Predictions of a model fitted to DFT for known or invented materials (not first-principles results)

According to an ML model of a dielectric-dependent hybrid + spin-orbit coupling, the β-Al$_{x}$In$_{1-x}$GaO$_{3}$ (x = 0.75)/β-Al$_{1.25}$In$_{0.25}$Ga$_{0.5}$O$_{3}$ heterojunction grown on β-In$_{0.5}$Ga$_{1.5}$O$_{3}$(010) (remark: this method failed a lab check) has an E$_{c}$(β-Al$_{1.25}$In$_{0.25}$Ga$_{0.5}$O$_{3}$) - E$_{c}$(β-Al$_{0.75}$In$_{0.25}$GaO$_{3}$) of 0.21 eV.
According to an ML model of a dielectric-dependent hybrid + spin-orbit coupling, the β-Al$_{x}$In$_{1-x}$GaO$_{3}$ (x = 0.5)/β-(Al$_{x}$Ga$_{1-x}$)$_{2}$O$_{3}$ (x = 0.625) heterojunction grown on β-Al$_{1.25}$Ga$_{0.75}$O$_{3}$($\bar{2}$01) (remark: this method failed a lab check) has an E$_{c}$(β-Al$_{1.25}$Ga$_{0.75}$O$_{3}$) - E$_{c}$(β-Al$_{0.5}$In$_{0.5}$GaO$_{3}$) of 1.17 eV.
According to an ML model of a dielectric-dependent hybrid + spin-orbit coupling, the KNbO$_{3}$/Sr$_{x}$Ca$_{1-x}$HfO$_{3}$ (x = 0.5) heterojunction grown on SrHfO$_{3}$(001) (remark: this method failed a lab check) has an E$_{c}$(Sr$_{0.5}$Ca$_{0.5}$HfO$_{3}$) - E$_{c}$(KNbO$_{3}$) of 3.06 eV.
According to an ML model of a dielectric-dependent hybrid + spin-orbit coupling, the PbHf$_{x}$Sn$_{1-x}$O$_{3}$ (x = 0.5)/BiScO$_{3}$ heterojunction grown on BiScO$_{3}$(001) (remark: this method failed a lab check) has an E$_{c}$(BiScO$_{3}$) - E$_{c}$(PbHf$_{0.5}$Sn$_{0.5}$O$_{3}$) of 0.19 eV.
According to an ML model of a dielectric-dependent hybrid + spin-orbit coupling, the SrZr$_{x}$Ti$_{1-x}$O$_{3}$ (x = 0.75)/Ba$_{x}$Pb$_{1-x}$HfO$_{3}$ (x = 0.5) heterojunction grown on LaInO$_{3}$(001) (remark: this method failed a lab check) has an E$_{c}$(Ba$_{0.5}$Pb$_{0.5}$HfO$_{3}$) - E$_{c}$(SrZr$_{0.75}$Ti$_{0.25}$O$_{3}$) of 0.33 eV.
According to an ML model of a dielectric-dependent hybrid + spin-orbit coupling, the BaTiO$_{3}$/K$_{x}$Ag$_{1-x}$NbO$_{3}$ (x = 0.5) heterojunction grown on NaNbO$_{3}$(001) (remark: this method failed a lab check) has an E$_{c}$(K$_{0.5}$Ag$_{0.5}$NbO$_{3}$) - E$_{c}$(BaTiO$_{3}$) of -0.48 eV.
At the ML model of a dielectric-dependent hybrid + spin-orbit coupling level, the La$_{0.5}$Bi$_{0.5}$Al$_{0.25}$Sc$_{0.75}$O$_{3}$/Ca$_{x}$Pb$_{1-x}$SnO$_{3}$ (x = 0.5) heterojunction grown on LaAlO$_{3}$(001) (remark: this method failed a lab check) shows an E$_{c}$(Ca$_{0.5}$Pb$_{0.5}$SnO$_{3}$) - E$_{c}$(La$_{0.5}$Bi$_{0.5}$Al$_{0.25}$Sc$_{0.75}$O$_{3}$) of -0.19 eV.
According to an ML model of a dielectric-dependent hybrid + spin-orbit coupling, the La$_{0.5}$Y$_{0.5}$Al$_{0.25}$Sc$_{0.75}$O$_{3}$/BaTiO$_{3}$ heterojunction grown on SrSnO$_{3}$(001) (remark: this method failed a lab check) has an E$_{c}$(BaTiO$_{3}$) - E$_{c}$(La$_{0.5}$Y$_{0.5}$Al$_{0.25}$Sc$_{0.75}$O$_{3}$) of -2.88 eV.
At the ML model of a dielectric-dependent hybrid + spin-orbit coupling level, the NaSbO$_{3}$/SrSn$_{x}$Ti$_{1-x}$O$_{3}$ (x = 0.5) heterojunction grown on SrTiO$_{3}$(001) (remark: this method failed a lab check) shows an E$_{c}$(SrSn$_{0.5}$Ti$_{0.5}$O$_{3}$) - E$_{c}$(NaSbO$_{3}$) of 2.52 eV.
According to an ML model of a dielectric-dependent hybrid + spin-orbit coupling, the LaInO$_{3}$/BaZr$_{x}$Sn$_{1-x}$O$_{3}$ (x = 0.5) heterojunction grown on PbSnO$_{3}$(001) (remark: this method failed a lab check) has an E$_{c}$(BaZr$_{0.5}$Sn$_{0.5}$O$_{3}$) - E$_{c}$(LaInO$_{3}$) of 1.21 eV.
According to an ML model of a dielectric-dependent hybrid + spin-orbit coupling, the PbSnO$_{3}$/K$_{x}$Ag$_{1-x}$NbO$_{3}$ (x = 0.5) heterojunction grown on Ba$_{0.5}$Ca$_{0.5}$HfO$_{3}$(001) (remark: this method failed a lab check) has an E$_{c}$(K$_{0.5}$Ag$_{0.5}$NbO$_{3}$) - E$_{c}$(PbSnO$_{3}$) of -0.49 eV.
At the ML model of a dielectric-dependent hybrid + spin-orbit coupling level, K0.5Ag0.5NbO3/SrSnO3 on La0.5Bi0.5Al0.5Sc0.5O3(001) (remark: this method failed a lab check) shows an E$_{c}$(SrSnO$_{3}$) - E$_{c}$(K$_{0.5}$Ag$_{0.5}$NbO$_{3}$) of 1.02 eV.
At the ML model of a dielectric-dependent hybrid + spin-orbit coupling level, the β-AlIn$_{x}$Ga$_{1-x}$O$_{3}$ (x = 0.5)/β-(In$_{x}$Ga$_{1-x}$)$_{2}$O$_{3}$ (x = 0.125) heterojunction grown on β-Al$_{1.25}$In$_{0.25}$Ga$_{0.5}$O$_{3}$(010) (remark: this method failed a lab check) shows an E$_{c}$(β-In$_{0.25}$Ga$_{1.75}$O$_{3}$) - E$_{c}$(β-AlIn$_{0.5}$Ga$_{0.5}$O$_{3}$) of -0.25 eV.
At the ML model of a dielectric-dependent hybrid + spin-orbit coupling level, the Ba$_{x}$Ca$_{1-x}$TiO$_{3}$ (x = 0.5)/La$_{x}$Bi$_{1-x}$ScO$_{3}$ (x = 0.5) heterojunction grown on LaScO$_{3}$(001) (remark: this method failed a lab check) shows an E$_{c}$(La$_{0.5}$Bi$_{0.5}$ScO$_{3}$) - E$_{c}$(Ba$_{0.5}$Ca$_{0.5}$TiO$_{3}$) of 1.16 eV.
According to an ML model of a dielectric-dependent hybrid + spin-orbit coupling, the β-Al$_{x}$In$_{1-x}$GaO$_{3}$ (x = 0.75)/β-Al$_{1.25}$In$_{0.25}$Ga$_{0.5}$O$_{3}$ heterojunction grown on β-Al$_{1.25}$Ga$_{0.75}$O$_{3}$(010) (remark: this method failed a lab check) has an E$_{c}$(β-Al$_{1.25}$In$_{0.25}$Ga$_{0.5}$O$_{3}$) - E$_{c}$(β-Al$_{0.75}$In$_{0.25}$GaO$_{3}$) of 0.25 eV.
According to an ML model of a dielectric-dependent hybrid + spin-orbit coupling, the Ba$_{x}$Pb$_{1-x}$TiO$_{3}$ (x = 0.5)/La$_{x}$Bi$_{1-x}$ScO$_{3}$ (x = 0.5) heterojunction grown on BaSnO$_{3}$(001) (remark: this method failed a lab check) has an E$_{c}$(La$_{0.5}$Bi$_{0.5}$ScO$_{3}$) - E$_{c}$(Ba$_{0.5}$Pb$_{0.5}$TiO$_{3}$) of 1.27 eV.